Estimated by a model fitted to DFT

Calculations on F replacing an O atom paired with substitutional P on the Hf sublattice in monoclinic HfO2 with ML-HSE06 (remark: shallow levels aren't counted) yield a (-2/-4) level measured from the valence band maximum of 5.36 eV.

Calculations on the Br-on-N substitution with a single N interstitial as its nearest neighbour in wurtzite GaN with ML-estimated HSE06 (remark: shallow levels aren't counted) yield a transition level above valence band (+2/+1) of 0.52 eV.

With ML-predicted HSE06, we obtain for the nearest-neighbour pair of Sn occupying one Al site and a single Ca atom replacing Al in α-Al2O3 (remark: shallow levels aren't counted) a E(+1/0) − E_VBM of 0.66 eV.